monoclinic AlSe$_2$ [C2/m] was studied in ML-r2SCAN and r2SCAN+rVV10, where its clamped-ion dielectric permittivity ε(∞) equals 6.82. cubic IrAsTe [P2$_1$3] was studied in ML-HSE06, on the structure from r2SCAN+rVV10, where its ion-clamped dielectric constant from the HSE06 hybrid functional equals 15.9. Al3InSi2Pb4O13 [I41/a] was studied in ML-HSE, where its clamped-ion dielectric permittivity ε(∞) equals 3.96. monoclinic Be$_6$Te$_5$Se [Cm] was studied in ML-r²SCAN, where its r2SCAN electronic dielectric constant equals 6.66. rhombohedral In$_4$ZnSb$_4$S [R3m] was studied in ML-r²SCAN, where its clamped-ion dielectric permittivity ε(∞) equals 13.3. ErRuO4 [P-1] was studied in ML-HSE, where its clamped-ion dielectric permittivity ε(∞) equals 6.82. Within ML-HSE, BaNiInO4 [P-1] is found to have a clamped-ion dielectric permittivity ε(∞) of 4.48. orthorhombic TaSrO$_2$N [Ima2] was studied in ML-r²SCAN, where its r2SCAN electronic dielectric constant equals 6.61. Within ML-r²SCAN, monoclinic Ta$_4$Sr$_3$O$_{13}$ [P2$_1$] is found to have a r2SCAN electronic dielectric constant of 4.25. orthorhombic HfFrF$_5$ [Cmce] was studied in ML-r²SCAN, where its clamped-ion dielectric permittivity ε(∞) equals 2.37. monoclinic EuSeO$_5$H [P2$_1$/c] was studied in ML-r2SCAN and HSE06, where its clamped-ion dielectric permittivity ε(∞) equals 3.19. Within ML-r2SCAN+U and HSE06, orthorhombic Mn$_3$P$_2$O$_8$ [Cmmm] is found to have a clamped-ion dielectric permittivity ε(∞) of 3.05. Within ML-HSE, tetragonal AgRbO [I4/mmm] is found to have a clamped-ion dielectric permittivity ε(∞) of 3.28. tetragonal CdHgSr$_2$S$_4$ [I$\bar{4}$2m] was studied in ML-HSE, where its clamped-ion dielectric permittivity ε(∞) equals 5.28. Within ML-HSE, monoclinic TiNiY$_2$O$_6$ [P2$_1$/c] is found to have a clamped-ion dielectric permittivity ε(∞) of 4.63. orthorhombic B$_3$As$_2$P [Imm2] was studied in ML-r2SCAN0, where its clamped-ion dielectric permittivity ε(∞) equals 8.3. Within ML-r2SCAN and r2SCAN+rVV10, tetragonal SnHgLi$_2$Te$_4$ [I$\bar{4}$] is found to have a clamped-ion dielectric permittivity ε(∞) of 7.56. Within ML-r²SCAN, ScIn2AsO4 [P1] is found to have a r2SCAN electronic dielectric constant of 7.82. orthorhombic Ba$_{15}$Si$_3$Sn$_2$Se$_{10}$ [Pnnm] was studied in ML-HSE, where its clamped-ion dielectric permittivity ε(∞) equals 7.01. orthorhombic MnHfN$_2$ [Pban] was studied in ML-HSE, where its clamped-ion dielectric permittivity ε(∞) equals 8.9. Within ML-HSEsol, rhombohedral HgNa$_4$P$_2$ [R$\bar{3}$m] is found to have a clamped-ion dielectric permittivity ε(∞) of 5.15. monoclinic CoCs$_3$F$_6$ [C2/m] was studied in ML-r2SCAN+U and HSE06, where its clamped-ion dielectric permittivity ε(∞) equals 2.30. MgAl2GeP4 [Cm] was studied in ML-r²SCAN, where its r2SCAN electronic dielectric constant equals 8.1. orthorhombic SnNa$_2$Cl$_4$ [Fmm2] was studied in ML-r2SCAN+rVV10 and HSE06, where its clamped-ion dielectric permittivity ε(∞) equals 3.39.